Estimates from a network trained on simulations for known or invented materials

With ML-r2SCAN+rVV10, we obtain for melt-quenched amorphous (Al2O3)0.678(SiO2)0.261(La2O3)0.061 (remark: a learned potential made the glass) a formation energy E_f of -3.23 eV atom⁻¹.
Calculations on amorphous Si34Mg32Zn20Ga14 oxide with ML-r2SCAN+rVV10 (remark: a learned potential made the glass) yield a formation energy E_f of -2.61 eV atom⁻¹.
With ML-r2SCAN, we obtain for amorphous Ni48Ge47Ti5 (remark: a learned potential made the glass) a formation energy E_f of -0.13 eV atom⁻¹.
With ML-r2SCAN+rVV10, we obtain for melt-quenched amorphous Si0.92B0.08O1.171N0.526 (remark: a learned potential made the glass) a formation energy E_f of -2.24 eV atom⁻¹.
Calculations on melt-quenched amorphous Zr0.58Ca0.29B0.13O0.946N0.466 with ML-r2SCAN+rVV10 (remark: a learned potential made the glass) yield a formation energy E_f of -2.76 eV atom⁻¹.
Calculations on amorphous Ba32Si30Al30B8 oxynitride with 50% N with ML-r2SCAN+rVV10 (remark: a learned potential made the glass) yield a formation energy E_f of -2.15 eV atom⁻¹.
With ML-r2SCAN+rVV10, we obtain for melt-quenched amorphous Ge21As19Te16Se44 (remark: a learned potential made the glass) a formation energy E_f of -0.07 eV atom⁻¹.
Calculations on melt-quenched amorphous Te35Se65 with ML-r2SCAN+rVV10 (remark: a learned potential made the glass) yield a formation energy E_f of 0.09 eV atom⁻¹.
Calculations on melt-quenched amorphous Ta31Co22B47 with ML-r2SCAN (remark: a learned potential made the glass) yield a formation energy E_f of -0.31 eV atom⁻¹.
Calculations on melt-quenched amorphous (Al2O3)0.437(La2O3)0.348(ZrO2)0.214 with ML-r2SCAN+rVV10 (remark: a learned potential made the glass) yield a formation energy E_f of -3.51 eV atom⁻¹.
Calculations on melt-quenched amorphous Hf0.54Mg0.36La0.1O0.968N0.415 with ML-r2SCAN+rVV10 (remark: a learned potential made the glass) yield a formation energy E_f of -2.85 eV atom⁻¹.
Calculations on melt-quenched amorphous Ge29As22Te28Se21 with ML-r2SCAN+rVV10 (remark: a learned potential made the glass) yield a formation energy E_f of 0.00 eV atom⁻¹.
Calculations on melt-quenched amorphous As22Sb35Te11Se32 with ML-r2SCAN+rVV10 (remark: a learned potential made the glass) yield a formation energy E_f of -0.04 eV atom⁻¹.
With ML-r2SCAN+rVV10, we obtain for melt-quenched amorphous (ZnO)0.5(SiO2)0.33(WO3)0.17 (remark: a learned potential made the glass) a formation energy E_f of -2.26 eV atom⁻¹.
Calculations on melt-quenched amorphous (In2O3)0.368(ZnO)0.529(Al2O3)0.103 with ML-r2SCAN+rVV10 (remark: a learned potential made the glass) yield a formation energy E_f of -1.91 eV atom⁻¹.
Calculations on melt-quenched amorphous Al30B35C35 (ρ = 2.475 g/cm³) with ML-r2SCAN+rVV10 (remark: a learned potential made the glass) yield a formation energy E_f of 0.13 eV atom⁻¹.
Calculations on amorphous Zr79Ga21 oxide with ML-r2SCAN+rVV10 (remark: a learned potential made the glass) yield a formation energy E_f of -3.37 eV atom⁻¹.
With ML-r2SCAN+rVV10, we obtain for melt-quenched amorphous (La2O3)0.281(HfO2)0.519(Al2O3)0.2 (remark: a learned potential made the glass) a formation energy E_f of -3.63 eV atom⁻¹.
Calculations on melt-quenched amorphous As12Sb61Se27 with ML-r2SCAN+rVV10 (remark: a learned potential made the glass) yield a formation energy E_f of 0.01 eV atom⁻¹.
Calculations on melt-quenched amorphous (TiO2)0.621(La2O3)0.29(Nb2O5)0.09 with ML-r2SCAN+rVV10 (remark: a learned potential made the glass) yield a formation energy E_f of -3.51 eV atom⁻¹.
With ML-r2SCAN+rVV10, we obtain for melt-quenched amorphous Ge15Sb27Te8Se50 (remark: a learned potential made the glass) a formation energy E_f of -0.14 eV atom⁻¹.
With ML-r2SCAN+rVV10, we obtain for melt-quenched amorphous (HfO2)0.637(Nb2O5)0.099(CaO)0.154(TiO2)0.11 (remark: a learned potential made the glass) a formation energy E_f of -3.50 eV atom⁻¹.
With ML-r2SCAN+rVV10, we obtain for melt-quenched amorphous (ZnO)0.556(In2O3)0.183(SiO2)0.26 (remark: a learned potential made the glass) a formation energy E_f of -2.01 eV atom⁻¹.
Calculations on amorphous Al40N25H18C17 at 2.283 g/cm³ with ML-r2SCAN+rVV10 (remark: a learned potential made the glass) yield a formation energy E_f of -0.93 eV atom⁻¹.